Learned estimates of DFT results for possibly hypothetical materials.

[ML-r2SCAN] SnAl5Ca5 in P-6m2: longitudinal sound speed = 5.41 km/s
[ML-r²SCAN+rVV10] Y6SiP2Se3 in C2/m: longitudinal sound speed = 5.58 km/s
[ML-r2SCAN] CaSbB2O6 in P21/c: longitudinal sound speed = 6.23 km/s
[ML-r²SCAN+U] Fe3Mg9O10F14 in P1: longitudinal sound speed = 7.04 km/s
[ML-r2SCAN] Y8RuZr2 in C2/m: longitudinal sound speed = 3.95 km/s
[ML-r2SCAN] Rh2PdCo in P4/mmm: longitudinal sound speed = 5.51 km/s
[ML-r2SCAN] LaZn6Fe2Ge4Au5 in P4/mmm: longitudinal sound speed = 3.74 km/s
[ML-r2SCAN] Pd15Mo5Ag10Cu12Ti8 in P4/mmm: longitudinal sound speed = 4.89 km/s